Within ML-HSE06 + spin-orbit coupling, the In0.8125Ga0.1875As0.1875P0.8125/In0.8125Al0.1875As0.0625P0.9375 heterojunction (substrate: InP(001)) (remark: this method failed a lab check) is found to have a hole barrier from the first layer into the second of 0.15 eV. the GaAs0.0625Sb0.9375/GaAs0.375Sb0.625 heterojunction (substrate: GaSb(001)) was studied in ML-HSE06 + spin-orbit coupling (remark: this method failed a lab check), where its hole barrier from the first layer into the second equals 0.04 eV. the GaAs0.4375P0.5625/In0.1875Al0.625Ga0.1875P heterojunction (substrate: GaP(001)) was studied in ML-HSE06 + spin-orbit coupling (remark: this method failed a lab check), where its hole barrier from the first layer into the second equals 0.62 eV. the GaAs/Hg0.5Zn0.5S0.9375Se0.0625 heterojunction (substrate: GaAs(110)) was studied in ML-HSE06 + spin-orbit coupling (remark: this method failed a lab check), where its hole barrier from the first layer into the second equals 0.94 eV. Within ML-HSE06 + spin-orbit coupling, In0.125Ga0.875P0.75Sb0.25/In0.875Ga0.125As on In0.375Al0.625As(001) (remark: this method failed a lab check) is found to have a hole barrier from the first layer into the second of -0.02 eV. Within ML-HSE06 + spin-orbit coupling, the AlAs/In0.5Ga0.5As heterojunction (substrate: MgS0.0625Te0.9375(001)) (remark: this method failed a lab check) is found to have a hole barrier from the first layer into the second of -0.34 eV. the CdS/ZnS0.75Te0.25 heterojunction (substrate: GaAs(001)) was studied in ML-HSE06 + spin-orbit coupling (remark: this method failed a lab check), where its hole barrier from the first layer into the second equals -0.78 eV. Within ML-HSE06 + spin-orbit coupling, the Al0.0625Ga0.9375Sb/Al0.8125Ga0.1875Sb heterojunction (substrate: Al0.1875Ga0.8125Sb(110)) (remark: this method failed a lab check) is found to have a hole barrier from the first layer into the second of 0.33 eV. Within ML-HSE06 + spin-orbit coupling, the In0.375Al0.5625Ga0.0625P/AlP heterojunction (substrate: GaAs(001)) (remark: this method failed a lab check) is found to have a hole barrier from the first layer into the second of 0.12 eV. Within ML-HSE06 + spin-orbit coupling, the In0.1875Al0.125Ga0.6875N/In0.3125Al0.6875N heterojunction (substrate: GaN(0001)) (remark: this method failed a lab check) is found to have a hole barrier from the first layer into the second of 0.13 eV. Within ML-HSE06 + spin-orbit coupling, the Hg0.3125Cd0.6875S/InP heterojunction (substrate: GaAs0.25Sb0.75(110)) (remark: this method failed a lab check) is found to have a hole barrier from the first layer into the second of -0.61 eV. Within ML-HSE06 + spin-orbit coupling, the In0.125Ga0.875As/In0.5625Al0.3125Ga0.125P heterojunction (substrate: InP(110)) (remark: this method failed a lab check) is found to have a hole barrier from the first layer into the second of 0.58 eV. Within ML-HSE06 + spin-orbit coupling, Al0.75Ga0.25As0.1875P0.8125/Ge on Ge(110) (remark: this method failed a lab check) is found to have a hole barrier from the first layer into the second of -1.35 eV. the AlSb/Cd0.875Mg0.125S heterojunction (substrate: In0.1875Ga0.8125Sb(001)) was studied in ML-HSE06 + spin-orbit coupling (remark: this method failed a lab check), where its hole barrier from the first layer into the second equals 1.48 eV. Within ML-HSE06 + spin-orbit coupling, the In0.6875Ga0.3125As/Al0.8125Ga0.1875As0.625Sb0.375 heterojunction (substrate: In0.75Al0.25As(001)) (remark: this method failed a lab check) is found to have a hole barrier from the first layer into the second of -0.02 eV. the Si0.59375Ge0.40625/Si0.96875Ge0.03125 heterojunction (substrate: Ge(110)) was studied in ML-HSE06 + spin-orbit coupling (remark: this method failed a lab check), where its hole barrier from the first layer into the second equals 0.19 eV. the In0.4375Al0.4375Ga0.125P/In0.1875Al0.8125As heterojunction (substrate: In0.25Ga0.75As(001)) was studied in ML-HSE06 + spin-orbit coupling (remark: this method failed a lab check), where its hole barrier from the first layer into the second equals -0.20 eV. the Si0.375Ge0.625/Si0.78125Ge0.21875 heterojunction (substrate: Si(001)) was studied in ML-HSE06 + spin-orbit coupling (remark: this method failed a lab check), where its hole barrier from the first layer into the second equals 0.43 eV. the Al0.75Ga0.25As/InAs0.125P0.875 heterojunction (substrate: GaAs(001)) was studied in ML-HSE06 + spin-orbit coupling (remark: this method failed a lab check), where its hole barrier from the first layer into the second equals -0.21 eV. Within ML-HSE06 + spin-orbit coupling, GaSb/Al0.375Ga0.625Sb on Al0.3125Ga0.6875Sb(001) (remark: this method failed a lab check) is found to have a hole barrier from the first layer into the second of 0.18 eV. Within ML-HSE06 + spin-orbit coupling, the In0.25Al0.75As0.6875Sb0.3125/In0.375Al0.125Ga0.5As heterojunction (substrate: GaP(001)) (remark: this method failed a lab check) is found to have a hole barrier from the first layer into the second of 0.21 eV. Within ML-HSE06 + spin-orbit coupling, the In0.5Ga0.5As/Al0.375Ga0.625As0.625Sb0.375 heterojunction (substrate: InP(110)) (remark: this method failed a lab check) is found to have a hole barrier from the first layer into the second of -0.19 eV. Zn0.5Cd0.5Se/In0.3125Al0.6875As on AlAs0.125P0.875(001) was studied in ML-HSE06 + spin-orbit coupling (remark: this method failed a lab check), where its hole barrier from the first layer into the second equals -0.60 eV. the In0.4375Ga0.5625As0.0625P0.9375/AlP0.9375Sb0.0625 heterojunction (substrate: GaAs(110)) was studied in ML-HSE06 + spin-orbit coupling (remark: this method failed a lab check), where its hole barrier from the first layer into the second equals 0.22 eV.